To the reader: each result here is what a machine-learned model estimates the named functional would give, not a calculation or measurement. Some random noise has been added.

For the dopant segregation energy for tantalum diboride on silicon(111) with Bi on the Si sublattice at the interface (remark: an idealized interface), the ML-r2SCAN value is -0.7 eV.
For the Bi-on-Si substitution at the interface of Cr₃Ga (relaxed from COD 1524415) on silicon(001) (remark: an idealized interface), the segregation energy (final minus initial energy as the dopant leaves the semiconductor interior for the best interface site) expected from ML-r2SCAN is -1.2 eV.
System: the nickel monoaluminide (110)-on-molybdenum disilicide (001) interface carrying F at an areal density of 13.0 nm^-2 (remark: not checked against measurements); functional: ML-r2SCAN; relaxed film-substrate work of separation: 0.7 J/m2.
The ML-HSE06 prediction for the neutral binding energy (referenced to the two isolated neutral defects, positive if pairing is favoured) of a pair of adjacent defects in tungsten disulfide monolayer comprising the Li adatom and the Zr-on-W substitution is 2.10 eV.
As for the molybdenum(110)-on-lanthanum oxide (0001) interface carrying C at a coverage of 0.20 ML (remark: not checked against measurements), the work of separation after relaxation with ML-r2SCAN comes out at 0.9 J/m2.
